Q: What does ML-r²SCAN give for glassy Se0.51Ge0.41Mo0.08 (remark: a learned potential made the glass)?
A: The static k value is 17.9.

Q: What does ML-r²SCAN+U give for MnTi4O8 (manganese titanium oxide) (space group P4_2/mnm, No. 136)?
A: The CBM effective mass is 2.9 m0.

Task: estimate the ML-HSE06 result for Na3GdI6 (sodium gadolinium iodide) (space group C2, No. 5).
Answer: estimated band-gap energy 4.08 eV

Q: What does ML-r²SCAN give for Ba3Zn3Ge2 (barium zinc germanide) (space group R-3m, No. 166)?
A: The ω_p is 2.06 eV.